Estimates for ideal, clean interfaces

Task: estimate the surrogate r²SCAN+rVV10 result for Fm-3m Pt(111) on I4/mcm Mo5Si3(100).
Answer: ideal work of separation 4.91 J/m^2

Q: What does surrogate r²SCAN+rVV10 give for Pb(111) on Ta-ended Ta2N(0001) (ε-Fe2N structure) (remark: this method has passed no lab check, and failed one on pairs that react)?
A: The ideal work of separation is 2.71 J/m^2.

Task: estimate the surrogate r²SCAN+rVV10 result for Fm-3m Ir(111) on P4132 Ta3Al2C(110).
Answer: ideal work of separation 5.48 J/m^2

Q: What does surrogate r²SCAN+rVV10 give for Pm-3n Mo3Si(110) on Pm-3m KMgH3(110) (remark: this method failed a lab check: work of separation)?
A: The ideal work of separation is 1.83 J/m^2.

Task: estimate the surrogate r²SCAN+rVV10 result for the Gd2BiO2(001)/Yb(100) interface.
Answer: ideal work of separation 2.54 J/m^2

Q: What does surrogate r²SCAN+rVV10 give for Fm-3m BaSe(100) on I4/mmm Ca4Sb2O(001)?
A: The ideal work of separation is 0.99 J/m^2.

Task: estimate the surrogate r²SCAN+rVV10 result for the SiTe2(0001)/Si(111) interface (remark: this method failed a lab check: work of separation).
Answer: ideal work of separation 1.65 J/m^2

Q: What does surrogate r²SCAN+rVV10 give for I4/mmm NbGa3(101) on Cmc21 Zn2PN3(100) (remark: this method failed a lab check: work of separation)?
A: The ideal work of separation is 1.42 J/m^2.